These calculated values have been blurred a little, so none is exact.

Modelling F hopping between interstitial positions in ZrN (No. 225, rock-salt) with approximate r²SCAN, one finds that the barrier to long-range migration in three dimensions is 1.96 eV.
The approximate HSE prediction for the partition energy in In0.5Al0.5As relative to In0.5Ga0.5As of Mg replacing Al, Ga or In at the interface of In0.5Al0.5As grown on (001) In0.5Ga0.5As (1.44×10¹⁴ per cm²) is about 0.10 eV.
Property: impurity energy at the interface relative to the Si interior; system: interfacial Li_i in Si0.75Ge0.25/Si(110) (1.19×10¹⁴ per cm²) (remark: the alloy is an ordered stand-in); approximate HSE value: about -0.1 eV.
With the approximate r2SCAN+rVV10 with HSE06 band edges functional, the Ev(TiO2) - Ev(CrN) for cubic CrN (100) covered by TiO2 (100) [P42/mnm] works out to -2.0 eV.
For hexagonal BeO (11-20) covered by trigonal Er2O2Se (0001) (remark: 4f levels left out), the Ec(Er2O2Se) - Ec(BeO) expected from approximate r2SCAN+rVV10 with HSE06 band edges is about -4.23 eV.
For the hole injection barrier of HfOs/AlGaAs2 (001) (remark: this method failed its lab check), approximate r2SCAN with HSE06 band edges yields about 1.23 eV.
Result for the (Sn_{Ga} + V_{Ga}) complex in GaN, approximate HSE level, complex binding energy (positive means attraction) for neutral pair from neutral constituents: about 3.2 eV.
The approximate HSE06 + SOC prediction for the Ev(In0.5Al0.5P) - Ev(GaAs0.9375P0.0625) of In0.5Al0.5P/GaAs0.9375P0.0625 on GaAs(001) is about -0.44 eV.
As for the (C_{S} + Re_{Mo}) complex in 2H-MoS2, the ε(0/-) − Ev with approximate HSE comes out at about 0.72 eV.
If you need the upper limit of the migration energy for three-dimensional diffusion for F hopping between interstitial positions in SiO2 (No. 154, α-quartz, q=-1), approximate r²SCAN gives 0.90 eV.
